Estimates for ideal, clean interfaces

Task: estimate the ML-estimated r2SCAN+rVV10 result for Pd(001) deposited on O-terminated PdCoO$_2$(0001) (remark: this method has passed no lab check, and failed one on pairs that react).
Answer: separation work 2.54 J/m²

Q: What does ML-estimated r2SCAN+rVV10 give for 1T-PdTe$_2$(0001) on a trigonal ZrTe$_2$(0001) substrate?
A: The ideal work of separation (W$_{sep}$) is 0.42 J/m².

Q: What does ML-estimated r2SCAN+rVV10 give for hexagonal Ti$_2$AlC(0001) on a cubic LuMg(100) substrate?
A: The ideal work of separation (W$_{sep}$) is 2.85 J/m².

Q: What does ML-estimated r2SCAN+rVV10 give for AgMg(110) deposited on baddeleyite-structured HfO$_2$(111) (remark: this method failed a lab check: a work of adhesion's change between two substrates)?
A: The separation work is 0.94 J/m².

Q: What does ML-estimated r2SCAN+rVV10 give for orthorhombic YSi(001) on an α-Al(111) substrate?
A: The ideal work of separation (W$_{sep}$) is 1.74 J/m².

Task: estimate the ML-estimated r2SCAN+rVV10 result for tetragonal Hf$_2$Si(101) on an orthorhombic IrSi(011) substrate.
Answer: ideal work of separation (W$_{sep}$) 3.79 J/m²

Q: What does ML-estimated r2SCAN+rVV10 give for α-W(110) on a tetragonal Ga$_2$AsP(001) [zincblende (100)] substrate (remark: this method failed a lab check: work of separation)?
A: The ideal work of separation (W$_{sep}$) is 2.79 J/m².

Q: What does ML-estimated r2SCAN+rVV10 give for Pt(111) deposited on Y$_2$SiO$_5$($\bar{1}$11) (remark: this method failed a lab check: a work of adhesion's change between two substrates)?
A: The separation work is 1.23 J/m².

Task: estimate the ML-estimated r2SCAN+rVV10 result for Pm-3m AuZn(100) on Pm-3m ThRh3(110).
Answer: ideal work of separation (W$_{sep}$) 3.83 J/m²

Q: What does ML-estimated r2SCAN+rVV10 give for tetragonal Ti$_5$Se$_4$(100) on a cubic CeO$_2$(110) substrate (remark: this method failed a lab check: work of separation)?
A: The ideal work of separation (W$_{sep}$) is 1.3 J/m².

Q: What does ML-estimated r2SCAN+rVV10 give for monoclinic Cu$_2$SiS$_3$(010) on an orthorhombic Sc$_2$S$_3$(001) substrate?
A: The ideal work of separation (W$_{sep}$) is 1.24 J/m².

Task: estimate the ML-estimated r2SCAN+rVV10 result for Pt(111) on MoB2(10−14) (rhombohedral MoB2 structure) (remark: this method has passed no lab check, and failed one on pairs that react).
Answer: separation work 4.01 J/m²